Calculated results with some random noise added

monoclinic HfO2, S on O's site next to Sn on Hf's site by approximate HSE06 (remark: S_O–Sn_Hf(+8) has rearranged away from the named sites; the host may rearrange around S_O–Sn_Hf(+8); S_O–Sn_Hf(+8) may not be converged; S_O(+8) may not be converged; a level of S_O–Sn_Hf may be missing) -> complex binding energy, S_O(+8) + Sn_Hf(0) → S_O–Sn_Hf(+8) 0.57 eV
4H-SiC (P63mc), P substituting for C beside Ga on the Si site by approximate HSE06 -> binding energy (positive if they attract) (Fermi level at the valence band's top) 0.35 eV
α-Al2O3 (R-3c), nearest-neighbor pair of Mg replacing an Al atom and Ca on the Al site by approximate HSE06 (remark: the host may rearrange around Ca_Al–Mg_Al(+2)) -> binding energy associated with Ca_Al(+1) + Mg_Al(+1) → Ca_Al–Mg_Al(+2) 0.83 eV